Surrogate-model predictions

We ran surrogate r2SCAN+rVV10 on a rhombohedral Bi2Se3(0001)/tetragonal LiOH(001) stack and found that its separation work is 0.18 J m-2.
When a hexagonal Ti2GaC(0001)/orthorhombic SrZnO2(100) stack is calculated with surrogate r2SCAN+rVV10 (remark: this method failed a lab check: work of separation), the separation work is 2.56 J m-2.
When a hexagonal ScB2(10-11)/rhombohedral Ti5Al2C3(0001) stack is calculated with surrogate r2SCAN+rVV10, the separation work is 3.76 J m-2.
We ran surrogate r2SCAN+rVV10 on a cubic HfW2(110)/cubic MgAu(110) stack and found that its separation work is 3.14 J m-2.
When F-43m BN(100) on Fm-3m NaF(100) is calculated with surrogate r2SCAN+rVV10, the separation work is 0.7 J m-2.
When P4/mmm FePt(101) on P2/c InNbO4(010) is calculated with surrogate r2SCAN+rVV10 (remark: this method failed a lab check: work of separation), the separation work is 1.33 J m-2.
We ran surrogate r2SCAN+rVV10 on Fm-3m Au(110) on P4/mmm MnPt(110) and found that its separation work is 2.96 J m-2.
When a monoclinic Ni3Sn4(100)/rhombohedral B6As(01-12) stack is calculated with surrogate r2SCAN+rVV10 (remark: this method failed a lab check: work of separation), the separation work is 2.69 J m-2.